Sr3InAuO6 (R-3c)
functional: ML-r²SCAN
ε$_{s}$: 13.1

Ca2Al2Hf2O9 (Pbcn), Mn on Hf's site, in the growth that favours it most
functional: ML-r2SCAN with HSE06 band edges
remark: further charges may be stable
defect formation energy at mid-gap: 0.73 eV

a-Ta$_{0.71}$Bi$_{0.12}$La$_{0.11}$Hf$_{0.06}$O$_{2.24}$
functional: ML-r2SCAN with HSE06's shift
remark: a learned potential made the glass; this method failed a lab check
predicted optical band gap E$_{g}$ from the Tauc plot: 4.53 eV

As₆₇Ge₇Se₁₅Te₁₁ glass
functional: ML-r²SCAN
remark: a learned potential made the glass
low-frequency dielectric constant: 16.1

Hf$_{3}$Mg$_{3}$Ag$_{2}$P$_{2}$Se$_{12}$ (#2)
functional: ML-r2SCAN+rVV10
remark: without LO-TO splitting
top zone-centre optical mode: 396 1/cm

MgSiP$_{2}$ (#122), interstitial magnesium (Mg$_\text{i}$) diffusion, ion charge: 2, path: the easiest
functional: ML-r2SCAN on a learned potential's paths
activation energy for migration: 0.31 eV

ScN (Fm-3m), (111) surface
functional: ML-r²SCAN
electron work function: 2.71 eV

P3121 GeO2(10-10) on P42/nmc HfO2(001), fit 3
functional: ML-r2SCAN+rVV10 with HSE06 band edges
valence band discontinuity ΔE$_{v}$ (positive if higher in GeO$_{2}$): -0.60 eV

HfTi4Te10 (C2/m)
functional: ML-r2SCAN+rVV10
modulus of rigidity (G): 20.4 GPa

CdSe$_{1-x}$Te$_{x}$ (x = 0.9375)–Zn$_{x}$Cd$_{1-x}$Te (x = 0.375) heterointerface, pseudomorphic on CdTe(001)
functional: ML-HSE06 + SOC
remark: this method failed a lab check
valence band discontinuity ΔE$_{v}$ (positive if higher in CdSe$_{0.0625}$Te$_{0.9375}$): -0.09 eV

W3Ni4Pt2 (Immm)
functional: ML-r²SCAN
predicted band-gap energy: 0.00 eV

amorphous Hf67Al22Sc11 oxide
functional: ML-r2SCAN+rVV10
remark: a learned potential made the glass
mass density ρ$_{m}$: 7.88 g/cc